Values estimated by a neural network:

BaNiSb$_6$ (P4/mmm) was studied in ML-DFT-r2SCAN, where its bulk modulus (K) equals 52 GPa.
Zr$_4$RuBi$_2$ (I4/mcm) was studied in ML-DFT-r2SCAN, where its bulk modulus (K) equals 82 GPa.
Within ML-r2SCAN+rVV10, Sr$_3$YP$_3$ (P2$_1$3) is found to have a bulk modulus (K) of 51 GPa.
Within ML-DFT-r2SCAN, La$_8$YAl$_7$O$_{24}$ (Pm-3m) is found to have a bulk modulus (K) of 208 GPa.
Within ML-r2SCAN+rVV10, CaV$_2$F$_{12}$ (P-4m2) is found to have a bulk modulus (K) of 18 GPa.
Within ML-DFT-r2SCAN, ScZr$_2$Al$_3$ (Imma) is found to have a bulk modulus (K) of 99 GPa.
Ti$_2$Ru(PO$_4$)$_3$ (R-3c) was studied in ML-r2SCAN+U, where its bulk modulus (K) equals 164 GPa.
Hf$_3$V$_{26}$Cr$_6$Ir$_3$Pt$_6$ (Pmm2) was studied in ML-DFT-r2SCAN, where its bulk modulus (K) equals 189 GPa.
Within ML-DFT-r2SCAN, Ca4O(SeO3)Se2 (Pm) is found to have a bulk modulus (K) of 56 GPa.
Within ML-DFT-r2SCAN, Ni$_9$CuZn$_2$ (P4/mmm) is found to have a bulk modulus (K) of 198 GPa.
Ag3ZnF7 (Cm) was studied in ML-DFT-r2SCAN, where its bulk modulus (K) equals 53 GPa.
Within ML-DFT-r2SCAN, Al$_2$Pd$_3$Au$_6$ (C2/m) is found to have a bulk modulus (K) of 154 GPa.
Within ML-DFT-r2SCAN, SmN (Fm-3m) is found to have a bulk modulus (K) of 161 GPa.
Sr3Cu2Ga2 (Immm) was studied in ML-DFT-r2SCAN, where its bulk modulus (K) equals 35 GPa.
Within ML-DFT-r2SCAN, Br$_2$AuGa$_4$ (P31m) is found to have a bulk modulus (K) of 23 GPa.
Within ML-DFT-r2SCAN, SrMn2AuZn (I4mm) is found to have a bulk modulus (K) of 62 GPa.